Output of a DFT surrogate for materials that may not exist (not calculations):

| crystal | space group | functional | remark | result |
|---|---|---|---|---|
| 1L-ZrSe2 on a Pt3Sn(111) electrode | - | ML-r2SCAN+rVV10 with HSE06 band edges | this method failed a lab check | electron barrier height 0.33 eV |
| V3GaB2Pt3O18 | P1, triclinic | ML-r²SCAN | without LO-TO splitting | highest Γ-point phonon frequency 1163 cm^-1 |
| AlN(0001) contacted by YSn3 | - | ML-r²SCAN | - | specific interfacial energy 1.13 J/m^2 |
| (011) Zr2NiAs surface | Cmcm, orthorhombic | ML-r²SCAN | - | CO adsorption energy using the regularized-restored SCAN (r²SCAN) functional -2.68 eV |